Learned estimates of DFT results for real and hypothetical materials (not first-principles results)

With ML-r²SCAN, we obtain for the Sr-Y-Al compound Sr2YAl3 (space group R-3m, No. 166) a reflectance (550 nm) of 54.6 %.